# Approximate values from a learned model for known or invented materials (not first-principles results)

[ML-r2SCAN with HSE06 band edges] CaZr(VO4)2 (P-1), interstitial O, in the growth that favours it most (remark: further charges may be stable): formation energy with Fermi level at valence band top (charge +2) = 0.25 eV
[ML-r2SCAN+rVV10 with HSE06 band edges] HfS3 (#11), N atom occupying a S lattice site (NS), growth conditions most conducive to defect formation (remark: further charges may be stable): formation energy with Fermi level at valence band top (charge +2) = 2.16 eV
[ML-r2SCAN with HSE06 band edges] Ca4Ge2O7F2 (P21/c), interstitial O, in the growth that favours it most (remark: further charges may be stable): formation energy with Fermi level at valence band top (charge +2) = 0.57 eV
[ML-r2SCAN with HSE06 band edges] Zr2N2S (#71), Zr vacancy (VZr), growth conditions most conducive to defect formation (remark: further charges may be stable): formation energy with Fermi level at valence band top (charge +2) = 4.62 eV
[ML-r2SCAN with HSE06 band edges] Al2Ge2O7 (#15), Co atom occupying an Al lattice site (CoAl), growth conditions most conducive to defect formation (remark: further charges may be stable): formation energy with Fermi level at valence band top (charge +2) = -0.63 eV
[ML-r2SCAN with HSE06 band edges] Y4Si3O12 (#2), O self-interstitial (O_{i}), growth conditions most conducive to defect formation (remark: further charges may be stable): formation energy with Fermi level at valence band top (charge +2) = 0.99 eV
[ML-r2SCAN+rVV10 with HSE06 band edges] Ga6Se7 (#11), Cr atom occupying a Ga lattice site (CrGa), growth conditions most conducive to defect formation (remark: further charges may be stable): formation energy with Fermi level at valence band top (charge +2) = 1.55 eV
[ML-r2SCAN+rVV10 with HSE06 band edges] Pr8Ge3S6N8 (#2), N antisite on the S site (NS), growth conditions most conducive to defect formation (remark: further charges may be stable): formation energy with Fermi level at valence band top (charge +2) = 1.95 eV
[ML-r2SCAN+rVV10 with HSE06 band edges] Zn4Te3O (#215), Te antisite on the Zn site (TeZn), growth conditions most conducive to defect formation (remark: further charges may be stable): formation energy with Fermi level at valence band top (charge +2) = 1.51 eV
[ML-r2SCAN with HSE06 band edges] Suzuki-type Na6CdCl8, O atom occupying a Cl lattice site (OCl), growth conditions most conducive to defect formation (remark: further charges may be stable): formation energy with Fermi level at valence band top (charge +2) = 0.64 eV
[ML-r2SCAN with HSE06 band edges] Sr3Ga3SbSi2O14 (P321), N on O's site, in the growth that favours it most (remark: further charges may be stable): formation energy with Fermi level at valence band top (charge +2) = 0.34 eV
[ML-r2SCAN with HSE06 band edges] Ba11SnO12 (#8), K atom occupying a Ba lattice site (KBa), growth conditions most conducive to defect formation (remark: further charges may be stable): formation energy with Fermi level at valence band top (charge +2) = 0.24 eV
[ML-r2SCAN with HSE06 band edges] Sb(N3)3 (R-3), Fe on Sb's site, in the growth that favours it most (remark: further charges may be stable): formation energy with Fermi level at valence band top (charge +2) = 0.41 eV
[ML-r2SCAN with HSE06 band edges] PdTa2O7 (#62), Co atom occupying a Ta lattice site (CoTa), growth conditions most conducive to defect formation (remark: further charges may be stable): formation energy with Fermi level at valence band top (charge +2) = 2.49 eV
[ML-r2SCAN+rVV10 with HSE06 band edges] Zn2P2Se6 (#12), P vacancy (VP), growth conditions most conducive to defect formation (remark: further charges may be stable): formation energy with Fermi level at valence band top (charge +2) = 0.97 eV
[ML-r2SCAN+rVV10 with HSE06 band edges] K2LiInAs2 (#64), Zr atom occupying a Li lattice site (ZrLi), growth conditions most conducive to defect formation (remark: further charges may be stable): formation energy with Fermi level at valence band top (charge +2) = 0.19 eV
[ML-r2SCAN with HSE06 band edges] MgBeCdTe2S (#122), Mg vacancy (VMg), growth conditions most conducive to defect formation (remark: further charges may be stable): formation energy with Fermi level at valence band top (charge +2) = 1.20 eV
[ML-r2SCAN with HSE06 band edges] Ca4Nb2O9 (#14), Ti atom occupying a Nb lattice site (TiNb), growth conditions most conducive to defect formation (remark: further charges may be stable): formation energy with Fermi level at valence band top (charge +2) = -1.37 eV
[ML-r2SCAN with HSE06 band edges] TlMgIO6 (P312), O on Mg's site, in the growth that favours it most (remark: further charges may be stable): formation energy with Fermi level at valence band top (charge +2) = 1.66 eV
[ML-r2SCAN with HSE06 band edges] Bi2W3O12 (P21/c), W vacancy, in the growth that favours it most (remark: further charges may be stable): formation energy with Fermi level at valence band top (charge +2) = 4.67 eV
[ML-r2SCAN with HSE06 band edges] KYS2 (#166), S self-interstitial (S_{i}), growth conditions most conducive to defect formation (remark: further charges may be stable): formation energy with Fermi level at valence band top (charge +2) = 0.74 eV
[ML-r2SCAN with HSE06 band edges] LiNbO3-type MgGeO3, Ge self-interstitial (Ge_{i}), growth conditions most conducive to defect formation (remark: further charges may be stable): formation energy with Fermi level at valence band top (charge +2) = -0.91 eV
[ML-r2SCAN+rVV10 with HSE06 band edges] Fe2TeSe (Pm), Se vacancy, in the growth that favours it most (remark: further charges may be stable): formation energy with Fermi level at valence band top (charge +2) = 1.81 eV
[ML-r2SCAN+rVV10 with HSE06 band edges] Ga2SiTe (#122), Si vacancy (VSi), growth conditions most conducive to defect formation (remark: further charges may be stable): formation energy with Fermi level at valence band top (charge +2) = 2.28 eV
[ML-r2SCAN+rVV10 with HSE06 band edges] RbCdCl3 (#62), vanadium atom occupying a Cd lattice site, growth conditions most conducive to defect formation (remark: further charges may be stable): formation energy with Fermi level at valence band top (charge +2) = -2.73 eV
[ML-r2SCAN with HSE06 band edges] Mg2GeS4 (#164), Ge antisite on the Mg site (GeMg), growth conditions most conducive to defect formation (remark: further charges may be stable): formation energy with Fermi level at valence band top (charge +2) = -1.70 eV
[ML-r2SCAN with HSE06 band edges] SbBeSe2 (Pna21), Se vacancy, in the growth that favours it most (remark: further charges may be stable): formation energy with Fermi level at valence band top (charge +2) = 1.11 eV
[ML-r2SCAN+rVV10 with HSE06 band edges] BeZnTe2 (#115), Zn vacancy (VZn), growth conditions most conducive to defect formation (remark: further charges may be stable): formation energy with Fermi level at valence band top (charge +2) = 2.39 eV
[ML-r2SCAN+rVV10 with HSE06 band edges] BaSb2F12 (P-1), Se on F's site, in the growth that favours it most (remark: further charges may be stable): formation energy with Fermi level at valence band top (charge +2) = -4.21 eV
[ML-r2SCAN+rVV10 with HSE06 band edges] Pb(OH)Cl (C2/m), N on O's site, in the growth that favours it most (remark: further charges may be stable): formation energy with Fermi level at valence band top (charge +2) = 1.63 eV
[ML-r2SCAN with HSE06 band edges] U3Cd3In2Pb6O26 (#4), U self-interstitial (U_{i}), growth conditions most conducive to defect formation (remark: further charges may be stable): formation energy with Fermi level at valence band top (charge +2) = 1.42 eV
[ML-r2SCAN+rVV10 with HSE06 band edges] P2S3 (P-1), P on S's site, in the growth that favours it most (remark: further charges may be stable): formation energy with Fermi level at valence band top (charge +2) = 0.82 eV